Machine-learning estimates for known or invented materials.

According to ML-r2SCAN and r2SCAN+rVV10, rubidium cerium manganese selenide (RbCeMnSe$_3$) (Cmcm) has an ε$_s$ of 10.0.
According to ML-r2SCAN meta-GGA, yttrium gallium oxide (Y$_3$GaO$_6$) (Cmc2$_1$) has an ε$_s$ of 13.4.
According to ML-r2SCAN meta-GGA, Cu$_2$BeGeS$_4$ (I$\bar{4}$) has an ε$_s$ of 9.7.
According to ML-r2SCANh, MgP$_2$O$_6$ (P$\bar{3}$1m) has an ε$_s$ of 8.6.
At the ML-r2SCAN and r2SCAN+rVV10 level, CdCl$_2$·2H$_2$O (Pbcn) shows an ε$_s$ of 6.32.
According to ML-r2SCAN+rVV10 and PBEsol+U, PbGeSe$_2$ (Pm) has an ε$_s$ of 54.2.
According to ML-r2SCAN and r2SCAN+rVV10, C$_2$H$_2$O$_4$Ge (P2$_1$2$_1$2$_1$) has an ε$_s$ of 4.71.
According to ML-r2SCAN meta-GGA, magnesium mercury sulfide (Mg$_3$HgS$_4$) (Pmn2$_1$) has an ε$_s$ of 8.2.
According to ML-r2SCAN meta-GGA, CsNa$_2$ScP$_2$Pb$_4$O$_{14}$ (P$\bar{1}$) has an ε$_s$ of 18.3.
According to ML-r2SCAN and r2SCAN+rVV10, Cs$_4$BeBi$_2$ intermetallic (R$\bar{3}$m) has an ε$_s$ of 9.5.
At the ML-r2SCAN and HSE06 level, barium rhenium oxide (BaReO$_4$) (I4$_1$/a) shows an ε$_s$ of 10.2.
According to ML-r2SCAN+U and HSE06, BiCrTeO$_6$ (P$\bar{3}$1c) has an ε$_s$ of 22.0.